Approximate values from a learned model for possibly hypothetical materials (not calculations)

Compound	Symmetry	Theory	Result
Ga3O3N	Pm, no. 6	ML-r²SCAN	electronic permittivity by r2SCAN 4.0
Y7As3Se6	R-3, no. 148	ML-r2SCAN and r2SCAN+rVV10	electronic permittivity 8
Ti2SO6	Pbcn	ML-HSE06	electronic permittivity 4.9
AgThNaAs2	P-3m1, no. 164	ML-r²SCAN	electronic permittivity by r2SCAN 11
Rb2CdGeSe4	I-4	ML-r²SCAN	electronic permittivity by r2SCAN 4.8
ThNa2K2O4	C2/m, no. 12	ML-HSE06	electronic permittivity 2.9
Sr2CdZn2Te5	I-4m2	ML-r²SCAN	electronic permittivity by r2SCAN 7.4
C15H11IO4	P-1, no. 2	ML-r²SCAN	electronic permittivity by r2SCAN 3.1
Sr2BaSb2	P-3m1, no. 164	ML-r2SCAN and r2SCAN+rVV10	electronic permittivity 6.8
GaRbSe3	C2/m, no. 12	ML-r2SCAN and r2SCAN+rVV10	electronic permittivity 5.0
Zr3TeO8	P21/c, no. 14	ML-r2SCAN and HSE06	electronic permittivity 4.5
BeSr3Te4	Cmmm, no. 65	ML-HSE06	electronic permittivity 5.7
RbCuPS4	Imma, no. 74	ML-HSE06	electronic permittivity 4.3
TlPaSe3	R-3	ML-HSE06	electronic permittivity 7.5
InPtLiO4	Imma, no. 74	ML-r²SCAN	electronic permittivity 4.7
Cs2CdTiO4	I-4	ML-HSE06	electronic permittivity 3.2
Ca2OS	Pna21, no. 33	ML-r²SCAN	electronic permittivity by r2SCAN 4.0
V2Fe4O11	P-1, no. 2	ML-HSE06	electronic permittivity 5.0
WBa2O3F4	Cc, no. 9	ML-r²SCAN	electronic permittivity by r2SCAN 3.0
Gd16Mo7WO48	P-3m1	ML-r²SCAN	electronic permittivity 4.5
Ga3TlNb2Mg2O13	P2/c, no. 13	ML-r²SCAN	electronic permittivity 4.5
maleevite (BaSi2B2O8)	-	ML-r²SCAN	electronic permittivity 2.8
AgYCaTe3	Cmcm, no. 63	ML-r²SCAN	electronic permittivity by r2SCAN 9
TlNaS	P4/nmm	ML-r2SCAN and r2SCAN+rVV10	electronic permittivity 6.4